At the ML model of a dielectric-dependent hybrid with spin–orbit coupling level, a PbTiO₃/BaSnO₃ heterostructure, coherently strained to (001)-oriented SrTiO₃ (remark: this method failed a lab check) shows a hole barrier from the first layer into the second of 1.8 eV.